A fitted model's guesses for possibly hypothetical materials (not calculations)

[ML-HSE06] V2Te2O9 (P21/c), H interstitial (remark: further charges may be stable): donor level (0/+1) above E_v = 1.79 eV
[ML-HSE06] K2SnI4 (P-1): estimated electronic band gap = 2.96 eV
[ML-r²SCAN] Si(SeO3)2 (P21/c): compression modulus = 51.5 GPa
[ML-r²SCAN] Tl6Mo17O32 (Pmmn): compression modulus = 95 GPa
[ML-HSE06 with spin-orbit coupling where it matters, averaged at 300 K, over all directions] LuB3C3 (P-62m): average hole effective mass (HSE06) = 0.41 m_e
[ML-r²SCAN] amorphous Al38Ta33La29 oxide (remark: a learned potential made the glass): per-atom formation energy = -3.28 eV atom⁻¹
[ML-r²SCAN] Cs3HS2O8 (C2/m): CBM effective mass = 0.49 m_e
[ML-r²SCAN] Ce5Pt2In (I4/mcm): compression modulus = 54 GPa
[ML-r²SCAN] Co2Ni3Pt (R-3m): ΔE_f = -0.02 eV atom⁻¹
[ML-r2SCAN+rVV10 with HSE06 band edges] Pb(111) on ZnTiO3(0001) (ilmenite structure): Φ_Bn = 1.83 eV
[an ML model of a dielectric-dependent hybrid with spin–orbit coupling] SrSnO3–Na0.5Ag0.5TaO3 heterointerface grown on AgNbO3(001) (remark: this method failed a lab check): conduction band offset E_c(Na0.5Ag0.5TaO3) − E_c(SrSnO3) = -0.06 eV
[ML-r²SCAN] Sr4HfGa6Se3S12(101) surface (P-1), from the bulk band edges: VBM depth below vacuum = 6.07 eV
[ML-PBEsol with spin–orbit coupling] FeBi (P6/mmm): electron-phonon resistivity at 300 K = 49 uOhm cm
[ML-r2SCAN+rVV10] C6H3B3F9K3 (P-1): hole eff. mass = 13.0 m_e
[ML-r²SCAN] Na2NiO2 (P21/c): CBM effective mass = 8.5 m_e
[ML-r2SCAN+rVV10] Ca2ZrSe4(101) surface (Pnma): VBM depth below vacuum = 5.10 eV
[ML-PBEsol] CrCo4Ge2Pt (I-4m2): ΔE_f = -0.13 eV atom⁻¹
[ML-r²SCAN] C4H6O4 (P21/c): average linear thermal expansivity at room temperature = 22.2 10⁻⁶/K
[ML-HSE06] Rb2KPaF8 (I-4m2): estimated electronic band gap = 6.83 eV
[ML-r²SCAN] amorphous Sb22As15Te46S17 (remark: a learned potential made the glass): DC dielectric constant = 32.5
[ML-r2SCAN+rVV10] Zn29.1In8.2P6.1O56.6 glass (remark: a learned potential made the glass): Young modulus = 88 GPa
[ML-r2SCAN with hybrid band edges] ML WSe2 with an a-Ba0.8Si0.2O1.2 overlayer (remark: a learned potential made the glass; this method failed a lab check): conduction band offset E_c(Ba0.8Si0.2O1.2) − E_c(WSe2) = 2.74 eV
[ML-r²SCAN] Sr2BeO3 (Immm), (100) surface: VBM depth below vacuum = 3.71 eV
[ML-r²SCAN] thoreaulite (SnTa2O6): r2SCAN-BTE orientationally averaged lattice thermal conductivity at room temperature in the isotopically pure limit = 3.4 W/m-K